Machine-learning estimates, not calculations

## hexagonal Ti$_2$AlN(0001)/hexagonal NbB$_2$(10-11) interface
surrogate r2SCAN+rVV10 results
work of separation: 4.64 J/m²

## cubic Al(100)/tetragonal Pa(101) interface
surrogate r2SCAN+rVV10 results
work of separation: 2.8 J/m²

## hexagonal Ta$_2$AlC(0001)/cubic ErMg(110) interface
surrogate r2SCAN+rVV10 results
work of separation: 3.49 J/m²

## orthorhombic CaBr$_2$(110)/cubic ScPdSb(110) interface
surrogate r2SCAN+rVV10 results
work of separation: 0.64 J/m²

## I4/mcm Hf2Si(101) on Pm-3m BaZrO3(100)
surrogate r2SCAN+rVV10 results
remark: this method failed a lab check: work of separation
work of separation: 1.98 J/m²

## hexagonal ZrB$_2$(10-11)/orthorhombic In$_4$Te$_3$(010) interface
surrogate r2SCAN+rVV10 results
remark: this method failed a lab check: work of separation
work of separation: 0.89 J/m²

## hexagonal Ti$_2$GaC(0001)/trigonal Pr$_2$O$_2$S(0001) interface
surrogate r2SCAN+rVV10 results
remark: this method failed a lab check: work of separation
work of separation: 2.19 J/m²

## tetragonal Mn$_2$Au(001)/orthorhombic La$_3$TaO$_7$(100) interface
surrogate r2SCAN+rVV10 results
remark: this method failed a lab check: work of separation
work of separation: 1.33 J/m²

## monoclinic CuAl(001)/tetragonal BaHfN$_2$(001) interface
surrogate r2SCAN+rVV10 results
remark: this method failed a lab check: work of separation
work of separation: 1.28 J/m²

## cubic HfMo$_2$(110)/tetragonal Zr$_5$Te$_4$(100) interface
surrogate r2SCAN+rVV10 results
work of separation: 2.07 J/m²

## cubic Ac(100)/rhombohedral MoB$_2$(01-12) interface
surrogate r2SCAN+rVV10 results
work of separation: 2.66 J/m²

## I4/mmm In(101) on P63/mmc Re(10-10)
surrogate r2SCAN+rVV10 results
work of separation: 2.98 J/m²

## hexagonal Cd(0001)/orthorhombic PbBr$_2$(100) interface
surrogate r2SCAN+rVV10 results
remark: this method failed a lab check: work of separation
work of separation: 0.21 J/m²

## P63/mmc PtSn(10-10) on P6/mmm YGa2(11-20)
surrogate r2SCAN+rVV10 results
work of separation: 1.71 J/m²

## cubic YZn(110)/monoclinic ZrS$_3$(001) interface
surrogate r2SCAN+rVV10 results
remark: this method failed a lab check: work of separation
work of separation: 2.36 J/m²

## P63/mmc Dy(10-11) on Cmcm Nb2B3(010)
surrogate r2SCAN+rVV10 results
work of separation: 3.25 J/m²

## P21/m TaS3(10-1) on P-3m1 MgBr2(0001)
surrogate r2SCAN+rVV10 results
remark: this method failed a lab check: work of separation
work of separation: 0.16 J/m²

## hexagonal WC(10-10)/hexagonal Ti$_3$Al(0001) interface
surrogate r2SCAN+rVV10 results
work of separation: 5.46 J/m²

## cubic Co$_2$MnSn(110)/tetragonal ZrSiO$_4$(100) interface
surrogate r2SCAN+rVV10 results
remark: this method failed a lab check: work of separation
work of separation: 1.28 J/m²

## orthorhombic Ag$_2$BaSnS$_4$(001)/orthorhombic Ba$_2$ZnAs$_2$(010) interface
surrogate r2SCAN+rVV10 results
work of separation: 0.79 J/m²

## cubic PbS(110)/rhombohedral RbErO$_2$(10-14) interface
surrogate r2SCAN+rVV10 results
work of separation: 0.63 J/m²

## rhombohedral Ba$_3$V$_2$O$_8$(01-12)/orthorhombic SrCO$_3$(001) interface
surrogate r2SCAN+rVV10 results
work of separation: 0.85 J/m²

## P63/mmc Ti3Al(10-10) on P-3m1 HfTe2(0001)
surrogate r2SCAN+rVV10 results
work of separation: 1.63 J/m²

## hexagonal AlB$_2$(0001)/hexagonal MoP(10-11) interface
surrogate r2SCAN+rVV10 results
work of separation: 3.6 J/m²

## Ir(001) on MgF2(101) (rutile structure)
surrogate r2SCAN+rVV10 results
remark: this method failed a lab check: a work of adhesion's change between two substrates
work of separation: 0.74 J/m²

## Fm-3m Ir2P(110) on P42/mnm MnF2(100)
surrogate r2SCAN+rVV10 results
remark: this method failed a lab check: work of separation
work of separation: 0.61 J/m²

## tetragonal InGaAs$_2$(001) [zincblende (100)]/orthorhombic SrHfO$_3$(010) interface
surrogate r2SCAN+rVV10 results
work of separation: 1.39 J/m²

## Immm Sr2PdO3(001) on I222 Ag2BaSnS4(010)
surrogate r2SCAN+rVV10 results
work of separation: 0.41 J/m²

## orthorhombic PdSi(011)/trigonal SrMg$_2$N$_2$(10-11) interface
surrogate r2SCAN+rVV10 results
remark: this method failed a lab check: work of separation
work of separation: 1.95 J/m²

## trigonal SnS$_2$(0001)/hexagonal ZnS(0001)A interface
surrogate r2SCAN+rVV10 results
work of separation: 0.31 J/m²

## hexagonal Ti$_3$SiC$_2$(0001)/orthorhombic Ti$_6$Ge$_5$(110) interface
surrogate r2SCAN+rVV10 results
work of separation: 4.05 J/m²

## cubic PrB$_6$(111)/tetragonal Ta$_5$Ge$_3$(101) interface
surrogate r2SCAN+rVV10 results
work of separation: 2.98 J/m²